NbCuNiB2 [I-4m2] / ML-DFT-r2SCAN / interband ε2 (1.5 eV) 25.7
YMg7In2Au2 [Ima2] / ML-DFT-r2SCAN / interband ε2 (1.5 eV) 32.8
LaPtIrCu2 [I-4m2] / ML-DFT-r2SCAN / interband ε2 (1.5 eV) 29.4
Nb4LiSnC2 [P-6m2] / ML-DFT-r2SCAN / interband ε2 (1.5 eV) 23.5
Na2CrBr4 [I4/mmm] / ML-r2SCAN+U+rVV10 / interband ε2 (1.5 eV) 0.503
Ba7Al3N2 [Cmmm] / ML-DFT-r2SCAN / interband ε2 (1.5 eV) 10.5
Hf4CS5 [C2/m] / ML-DFT-r2SCAN / interband ε2 (1.5 eV) 2.07
CaPdInSn [I-4m2] / ML-DFT-r2SCAN / interband ε2 (1.5 eV) 27.5
SrPtZn2Si [Imm2] / ML-DFT-r2SCAN / interband ε2 (1.5 eV) 20.8
Y6CTe3Ti2 [C2/m] / ML-DFT-r2SCAN / interband ε2 (1.5 eV) 13.4
AgRe3Sn [Cmcm] / ML-DFT-r2SCAN / interband ε2 (1.5 eV) 25.9
Ta24Zn7AgP8 [Cmcm] / ML-DFT-r2SCAN / interband ε2 (1.5 eV) 30.6
Ca2Pt3CuSn4 [P-4m2] / ML-DFT-r2SCAN / interband ε2 (1.5 eV) 18.8
SrCaLaRh2 [R3] / ML-DFT-r2SCAN / interband ε2 (1.5 eV) 19.8
LaRuIn2 [Cmcm] / ML-DFT-r2SCAN / interband ε2 (1.5 eV) 19.9
Ag3IrI2F6 [C2/m] / ML-DFT-r2SCAN / interband ε2 (1.5 eV) 1.34
La2RhIrPd4 [Amm2] / ML-DFT-r2SCAN / interband ε2 (1.5 eV) 27.6
YSn4 [Cmcm] / ML-DFT-r2SCAN / interband ε2 (1.5 eV) 40.1
Ga2Ta3Si [Cmmm] / ML-DFT-r2SCAN / interband ε2 (1.5 eV) 24.4
Ba3Rh7Ag2 [R-3m] / ML-DFT-r2SCAN / interband ε2 (1.5 eV) 32.9
LaPdAl4Si2 [R-3m] / ML-DFT-r2SCAN / interband ε2 (1.5 eV) 18.7
V4ZnGa3 [Pmna] / ML-DFT-r2SCAN / interband ε2 (1.5 eV) 22.3
Pt8GeP2 [C2/m] / ML-DFT-r2SCAN / interband ε2 (1.5 eV) 29.8
Zr4PtCu3 [Pmm2] / ML-DFT-r2SCAN / interband ε2 (1.5 eV) 27.0